At the ML-r2SCAN level, Y3Co2Cu (space group P4/mmm) shows a largest principal value of ωp of 3.98 eV.